Approximate values from a learned model for real and hypothetical materials (not simulated directly):

* monolayer MoSe2 on CoSi2(111): ML-r2SCAN+rVV10 with HSE06 band edges (remark: this method failed a lab check) electron barrier 1.2 eV
* gold(111)/monolayer lead iodide contact: ML-r2SCAN+rVV10 with HSE06 band edges (remark: this method failed a lab check) electron barrier 0.3 eV
* niobium diselenide/monolayer WSi2N4 contact: ML-r2SCAN+rVV10 with HSE06 band edges (remark: this method failed a lab check) electron barrier 2.4 eV
* monolayer phosphorene on Rh(100): ML-r2SCAN+rVV10 with HSE06 band edges (remark: this method failed a lab check) electron barrier 0.4 eV
* zinc(10-10)/monolayer platinum disulfide contact: ML-r2SCAN+rVV10 with HSE06 band edges (remark: this method failed a lab check) electron barrier 0.8 eV
* rhodium(111)/monolayer molybdenum ditelluride contact: ML-r2SCAN+rVV10 with HSE06 band edges (remark: this method failed a lab check) electron barrier 0.8 eV
* 1T-TaS2/monolayer bismuth telluride contact: ML-r2SCAN+rVV10 with HSE06 band edges (remark: this method failed a lab check) electron barrier 0.1 eV
* niobium disulfide/monolayer platinum disulfide contact: ML-r2SCAN+rVV10 with HSE06 band edges (remark: this method failed a lab check) electron barrier 1.8 eV
* graphite/monolayer bismuth oxyiodide contact: ML-r2SCAN+rVV10 with HSE06 band edges (remark: this method failed a lab check) electron barrier -0.1 eV
* silver(110)/monolayer tungsten disulfide contact: ML-r2SCAN+rVV10 with HSE06 band edges (remark: this method failed a lab check) electron barrier 0.4 eV
* palladium(100)/monolayer α-In2Se3 (octahedral indium down) contact: ML-r2SCAN+rVV10 with HSE06 band edges (remark: this method failed a lab check) electron barrier -0.2 eV
* palladium(100)/monolayer gallium telluride contact: ML-r2SCAN+rVV10 with HSE06 band edges (remark: this method failed a lab check) electron barrier 1.0 eV
* nickel(100)/monolayer platinum ditelluride contact: ML-r2SCAN+rVV10 with HSE06 band edges (remark: this method failed a lab check) electron barrier 1.0 eV
* cadmium(10-10)/monolayer bismuth oxyiodide contact: ML-r2SCAN+rVV10 with HSE06 band edges (remark: this method failed a lab check) electron barrier -0.4 eV
* monolayer MoSe2 on VSe2: ML-r2SCAN+rVV10 with HSE06 band edges (remark: this method failed a lab check) electron barrier 1.3 eV
* tungsten(111)/monolayer molybdenum disulfide contact: ML-r2SCAN+rVV10 with HSE06 band edges (remark: this method failed a lab check) electron barrier 0.7 eV
* PdBi2/monolayer molybdenum disulfide contact: ML-r2SCAN+rVV10 with HSE06 band edges (remark: this method failed a lab check) electron barrier 0.2 eV
* copper(100)/monolayer zirconium trisulfide contact: ML-r2SCAN+rVV10 with HSE06 band edges (remark: this method failed a lab check) electron barrier 0.2 eV
* tantalum(110)/monolayer h-BN contact: ML-r2SCAN+rVV10 with HSE06 band edges (remark: this method failed a lab check) electron barrier 3.2 eV
* monolayer MoSe2 on TaN(110): ML-r2SCAN+rVV10 with HSE06 band edges (remark: this method failed a lab check) electron barrier 0.6 eV
* nickel monoaluminide (110)/monolayer hafnium diselenide contact: ML-r2SCAN+rVV10 with HSE06 band edges (remark: this method failed a lab check) electron barrier 0.2 eV
* tantalum carbide (100)/monolayer bismuth oxybromide contact: ML-r2SCAN+rVV10 with HSE06 band edges (remark: this method failed a lab check) electron barrier -0.6 eV
* CuZn(110)/monolayer bismuth oxychloride contact: ML-r2SCAN+rVV10 with HSE06 band edges (remark: this method failed a lab check) electron barrier -0.1 eV
* indium(001)/monolayer lead iodide contact: ML-r2SCAN+rVV10 with HSE06 band edges (remark: this method failed a lab check) electron barrier -0.2 eV